Estimates, from a fitted model

ML-estimated thermionic work function [electron volts]:
VIr₀.₀₉₈C₀.₈₈₂, 4.39
Pr0.03La0.97FeTeO6, 5.38
In₂SiTe, 4.68
CaMn₂, 2.76
YMn₃Pt, 3.81
Li₀.₄₈Ge₀.₅₂, 3.73
Pd₃BiSe₃, 4.93
Zr4ZnNiS4N4, 4.71
BiSeCl, 5.16
Zr₂PbSe₅, 4.91
HgCoO₂, 5.20
Cu₂Sn₀.₆Si₀.₄S₃, 5.47